Crystal	Symmetry	Method	Reflectivity at 650 nm [%]
Ge₃Hf₅	P6₃/mcm	ML-r²SCAN	52.5